Estimated by a model fitted to DFT

Calculations on the fcc Au(110)/trigonal Zr5Te6(10-11) interface with surrogate r2SCAN+rVV10 yield an ideal work of separation of 1.62 J m⁻².
With surrogate r2SCAN+rVV10, we obtain for R-3m Bi2Te2Se(0001) on C2/m ZnV2O6(201) an ideal work of separation of 0.29 J m⁻².
With surrogate r2SCAN+rVV10, we obtain for P-3m1 PtSe2(0001) on Fm-3m RbBr(100) (remark: this method failed a lab check: work of separation) an ideal work of separation of 0.25 J m⁻².
Calculations on the trigonal Cs2PtC2(10-10)/SiO2(101) (P4_12_12) interface with surrogate r2SCAN+rVV10 yield an ideal work of separation of 0.98 J m⁻².
With surrogate r2SCAN+rVV10, we obtain for the cubic LuRh2(111)/cubic MgAg(110) interface an ideal work of separation of 3.11 J m⁻².
With surrogate r2SCAN+rVV10, we obtain for Fm-3m Rb2PbCl6(110) on R-3m SrZrN2(10-14) an ideal work of separation of 1.07 J m⁻².
Calculations on the hexagonal Co(0001)/AlB2-type YSi2(10-11) interface with surrogate r2SCAN+rVV10 yield an ideal work of separation of 3.28 J m⁻².
With surrogate r2SCAN+rVV10, we obtain for the cubic InSb(100)/orthorhombic CaBr2(010) interface an ideal work of separation of 0.23 J m⁻².
With surrogate r2SCAN+rVV10, we obtain for Pb(111) on MgF2(100) (rutile structure) (remark: this method failed a lab check: a work of adhesion's change between two substrates) an ideal work of separation of 0.29 J m⁻².
Calculations on the hexagonal Ru7B3(10-10)/fcc Ag(111) interface with surrogate r2SCAN+rVV10 yield an ideal work of separation of 2.79 J m⁻².
Calculations on the orthorhombic PtSi(100)/β-K2SO4(001) interface with surrogate r2SCAN+rVV10 (remark: this method failed a lab check: work of separation) yield an ideal work of separation of 0.69 J m⁻².
With surrogate r2SCAN+rVV10, we obtain for the hcp Os(10-10)/hexagonal Ti(0001) interface an ideal work of separation of 6.2 J m⁻².
With surrogate r2SCAN+rVV10, we obtain for the tetragonal WB(001)/cubic C(111) interface (remark: this method failed a lab check: work of separation) an ideal work of separation of 5.28 J m⁻².
Calculations on the fcc Pd(111)/orthorhombic PtSi(101) interface with surrogate r2SCAN+rVV10 yield an ideal work of separation of 3.58 J m⁻².
Calculations on Fd-3m Ge(100) on F-43m NbFeSb(110) with surrogate r2SCAN+rVV10 yield an ideal work of separation of 2.63 J m⁻².
With surrogate r2SCAN+rVV10, we obtain for the rhombohedral LaCuO3(10-14)/D03 LaMg3(110) interface an ideal work of separation of 7.14 J m⁻².
Calculations on the hexagonal Re(0001)/rhombohedral TlBiS2(0001) interface with surrogate r2SCAN+rVV10 (remark: this method failed a lab check: work of separation) yield an ideal work of separation of 0.7 J m⁻².
With surrogate r2SCAN+rVV10, we obtain for the fcc Co(111)/L21 Co2FeAl(111) interface an ideal work of separation of 4.44 J m⁻².
With surrogate r2SCAN+rVV10, we obtain for Fd-3m ZrMo2(111) on Fm-3m Pd(111) an ideal work of separation of 5.29 J m⁻².
Calculations on P63/mmc Ti(0001) on R-3m SrNiF6(11-20) with surrogate r2SCAN+rVV10 (remark: this method failed a lab check: work of separation) yield an ideal work of separation of 6.79 J m⁻².
Calculations on the 413 MAX phase AlTi4N3(0001)/orthorhombic Rb2S3(010) interface with surrogate r2SCAN+rVV10 (remark: this method failed a lab check: work of separation) yield an ideal work of separation of 3.48 J m⁻².
Calculations on the cubic ZrRu(110)/hexagonal AuSn(10-11) interface with surrogate r2SCAN+rVV10 yield an ideal work of separation of 2.87 J m⁻².
Calculations on the 1:2 ordered perovskite Ba3MgNb2O9(01-11)/rutile CoF2(100) interface with surrogate r2SCAN+rVV10 yield an ideal work of separation of 0.76 J m⁻².
With surrogate r2SCAN+rVV10, we obtain for the cubic SrPd2(100)/hexagonal ZrB2(11-20) interface an ideal work of separation of 3.04 J m⁻².
Calculations on the tetragonal Nb5Te4(100)/fcc Pt(100) interface with surrogate r2SCAN+rVV10 yield an ideal work of separation of 2.43 J m⁻².
With surrogate r2SCAN+rVV10, we obtain for the cubic Fe(100)/cubic AuZn(100) interface an ideal work of separation of 3.55 J m⁻².
Calculations on K(110) bonded to B-terminated VB2(0001) with surrogate r2SCAN+rVV10 (remark: this method has passed no lab check, and failed one on pairs that react) yield an ideal work of separation of 1.62 J m⁻².
With surrogate r2SCAN+rVV10, we obtain for the delafossite PtCoO2(01-12)/orthorhombic BaMgF4(010) interface (remark: this method failed a lab check: work of separation) an ideal work of separation of 0.68 J m⁻².
Calculations on the fcc Al(111)/trigonal SiO2(10-11) interface with surrogate r2SCAN+rVV10 (remark: this method failed a lab check: work of separation) yield an ideal work of separation of 2.07 J m⁻².
With surrogate r2SCAN+rVV10, we obtain for the monoclinic HfTe3(001)/tetragonal HgCdTe2(100) [zincblende (110)] interface (remark: this method failed a lab check: work of separation) an ideal work of separation of 0.23 J m⁻².
With surrogate r2SCAN+rVV10, we obtain for the C49 ZrSi2(010)/fcc Th(100) interface an ideal work of separation of 3.6 J m⁻².
With surrogate r2SCAN+rVV10, we obtain for the hexagonal MoC(10-10)/rhombohedral RbYS2(0001) interface (remark: this method failed a lab check: work of separation) an ideal work of separation of 0.44 J m⁻².